Learned estimates of DFT results for real and hypothetical materials (not calculations).

formula, functional, remark, static dielectric constant
amorphous H45B13N21Si21 at 2.170 g/cm³, ML-r2SCAN, a learned potential made the glass, 7.4
"non-crystalline SiO2–K2O–P2O5 (70.1 mol% SiO2, 15.6 mol% K2O, 14.3 mol% P2O5)", ML-r2SCAN, a learned potential made the glass, 5.1
non-crystalline Si0.94B0.06O1.31N0.44, ML-r2SCAN, a learned potential made the glass, 4.7
amorphous La68Pb32 oxide, ML-r2SCAN, a learned potential made the glass, 23
"non-crystalline SrO–SiO2 (56 mol% SrO, 44 mol% SiO2)", ML-r2SCAN, a learned potential made the glass, 10
"non-crystalline Al2O3–B2O3–TiO2 (66 mol% Al2O3, 22.6 mol% B2O3, 11.3 mol% TiO2)", ML-r2SCAN, a learned potential made the glass, 8
non-crystalline Se75In15Ge10, ML-r2SCAN, a learned potential made the glass, 13
non-crystalline Ta0.58Si0.35Al0.07O0.9N0.9, ML-r2SCAN, a learned potential made the glass, 16